ML estimates (not first-principles results).

| Crystal | Functional | Remark | Valence band step from the second layer to the first layer [eV] |
|---|---|---|---|
| CdTe/CdSTe (87.5% Te) interface, pseudomorphic on ZnTe(110) | ML-HSE06 + spin-orbit coupling | this method failed a lab check | 0.1 |
| In0.4375Ga0.5625As0.6875P0.3125/InP interface, pseudomorphic on Zn0.125Cd0.875Se(001) | ML-HSE06 + spin-orbit coupling | this method failed a lab check | 0.4 |
| InGaAs (93.75% In)/AlGaAs (25% Al) interface, pseudomorphic on InAs(001) | ML-HSE06 + spin-orbit coupling | this method failed a lab check | -0.2 |
| ZnCdSe (87.5% Zn)/ZnSe interface, pseudomorphic on GaAs(001) | ML-HSE06 + spin-orbit coupling | this method failed a lab check | 0.0 |
| Zn0.4375Cd0.3125Mg0.25S0.125Te0.875/In0.0625Al0.6875Ga0.25Sb interface, pseudomorphic on AlSb(001) | ML-HSE06 + spin-orbit coupling | this method failed a lab check | -0.7 |
| Al0.9375Ga0.0625As0.5P0.5/GaAs interface, pseudomorphic on Ge(110) | ML-HSE06 + spin-orbit coupling | this method failed a lab check | -0.7 |
| In0.1875Al0.8125N/In0.25Al0.75N on GaN(0001) | ML-HSE06 + spin-orbit coupling | this method failed a lab check | -0.2 |
| Si/GaAs interface, pseudomorphic on GaAs(001) | ML-HSE06 + spin-orbit coupling | this method failed a lab check | -0.1 |